compound & space group & functional & A^U \\
\hline
Ra3V4O13 & C2/c, #15 & ML-r²SCAN & 1.66 \\
Rb2Mg3Ga3AsP4 & P-1, #2 & ML-r2SCAN+rVV10 & 0.61 \\
Pt2TiPd5B2 & P4/mbm, #127 & ML-r²SCAN & 0.74 \\
SrAl2P2 & P6_3/mmc, #194 & ML-r²SCAN & 0.166 \\
Y10Ge3As3 & P-62m, #189 & ML-r²SCAN & 0.062 \\
Sr(NH3)O & Cmc2_1, #36 & ML-r2SCAN+rVV10 & 1.00 \\
RbCl3 & Pnma & ML-r2SCAN+rVV10 & 1.17 \\
YZrNb4Al8 & Pm, #6 & ML-r²SCAN & 0.52 \\
K3EuTa2O8 & P2_1/m, #11 & ML-r²SCAN & 1.03 \\
Pt3Fe2Al7 & R-3m, #166 & ML-r²SCAN & 0.240 \\
NiZnAl & P4_2/mmc, #131 & ML-r²SCAN & 0.86 \\
Nd3Sc4 & Immm, #71 & ML-r²SCAN & 0.71 \\
Ru3Ga11 & Immm, #71 & ML-r²SCAN & 0.52 \\
Tb3Ni13B2 & P6/mmm, #191 & ML-r²SCAN & 0.040 \\
CaTiGe3 & P6_3/mmc, #194 & ML-r²SCAN & 0.188 \\
SrPdSnGe2 & C2/m & ML-r²SCAN & 0.56 \\